Properties predicted by machine learning (not calculations).

With ML-DFT (r2SCAN), we obtain for Cl3 Ta2 (space group C2/m) a shear modulus of elasticity of 18 GPa.

Calculations on Mg1 Nb2 Pt3 Sb3 (space group Cc) with ML-DFT (r2SCAN) yield a shear modulus of elasticity of 52 GPa.

Calculations on Nb11 O32 Sr5 (space group Cmmm) with ML-DFT (r2SCAN) yield a shear modulus of elasticity of 86 GPa.

Calculations on La1 Mg3 Ru1 (space group P2₁/m) with ML-DFT (r2SCAN) yield a shear modulus of elasticity of 21 GPa.

With ML-DFT (r2SCAN), we obtain for Au2 Mg4 Pd2 Sc3 (space group P4̄m2) a shear modulus of elasticity of 30 GPa.

Calculations on Fe5 Hf3 Mn2 Sn3 Ta3 (space group Cmmm) with ML-DFT (r2SCAN) yield a shear modulus of elasticity of 84 GPa.

Calculations on La2TeCoTiSb3 (space group P4/nmm) with ML-DFT (PBEsol) yield a shear modulus of elasticity of 37 GPa.

With ML-DFT (r2SCAN), we obtain for Hf2 Nb2 O13 Sn4 (space group P2₁) a shear modulus of elasticity of 53 GPa.

With ML-DFT (r2SCAN), we obtain for Al4 Lu3 P1 Se11 Zn2 (space group I4₁32) a shear modulus of elasticity of 29 GPa.

With ML-DFT (r2SCAN), we obtain for Nb1 O5 Sb1 (space group Pnma) a shear modulus of elasticity of 51 GPa.

Calculations on Be3CuH4F12 (space group I4/mcm) with ML-DFT (r2SCAN) yield a shear modulus of elasticity of 21 GPa.

Calculations on BaMgSn4 (space group P6322) with ML-DFT (PBEsol) yield a shear modulus of elasticity of 14 GPa.